ML estimates for known or invented materials (not calculations):

compound & symmetry & system & functional & result \\
\hline
ordered HgSe0.75S0.25 & P3221 & (10-10) facet & an ML model of the study of adsorption in HSE06 (starting from r2SCAN+rVV10's structures) & adsorption energy of CO by HSE06 -0.08 eV \\
SrAg2PSb & P4/nmm & - & ML-r2SCAN+rVV10 & plasma frequency 3.99 eV \\